{"formula": "tetragonal N2TeThZr", "sg": "I-4m2", "xc": "ML-HSE", "predicted least direct gap [eV]": 1.97}